orthorhombic As4Ca2Na4Ti [Cmc2_1] | ML-HSE06 | formation energy from the elements -0.88 eV atom⁻¹
BeCo–Ge(110) interface | ML-r²SCAN with HSE06 band edges (remark: this method failed a lab check) | Schottky barrier height for electrons 0.50 eV
orthorhombic Be10O16Si3 (100) surface [Pmn2_1] | ML-r²SCAN+rVV10 | IP 7.50 eV
Al0.0625Ga0.9375As0.0625Sb0.9375/In0.1875Al0.8125As0.125Sb0.875 heterojunction grown on AlSb(001) | ML-HSE06 + spin-orbit coupling (remark: this method failed a lab check) | hole barrier from Al0.0625Ga0.9375As0.0625Sb0.9375 into In0.1875Al0.8125As0.125Sb0.875 0.41 eV